Sc2GaAl2 (C2/m, #12)
functional: ML-r²SCAN
rms Fermi velocity: 3.44 ×10⁵ m/s

AuGaGe (P42/m, #84)
functional: ML-r²SCAN
rms Fermi velocity: 8.4 ×10⁵ m/s